Approximate values from a learned model for real and hypothetical materials.

NaCuSnTeSe (space group Pnma), at 300 K / ML-r²SCAN / kL (no isotope scattering): 0.60 W m⁻¹ K⁻¹
tetragonal BaF₂ (barium difluoride) (space group P4₂/nmc), temperature: 300 / ML-r²SCAN+rVV10 / directionally averaged lattice thermal conductivity κl at 300 K for a monoisotopic composition (Peierls–Boltzmann equation, r2SCAN): 5.1 W m⁻¹ K⁻¹